Estimated by a model fitted to DFT

- hexagonal La2O3, As on La's site next to Sr on La's site: estimated HSE06 (remark: shallow levels aren't counted) E(-1/-3) − E_VBM 3.9 eV
- monoclinic HfO2 [P21/c], first-neighbour pair formed by N at a site normally held by O and an interstitial N atom: surrogate HSE06 energy gain upon N_O(-1) + N_i(+1) → N_O–N_i(0) 1.54 eV
- ZrSiO4 [I41/amd], arsenic in place of one oxygen atom paired with a lanthanum atom occupying a zirconium site: surrogate HSE06 binding energy for As_O(+1) + La_Zr(-1) → As_O–La_Zr(0) 0.66 eV
- diamond, Br atom at an interstitial site [0]: estimated HSE06 diffusion barrier 3.27 eV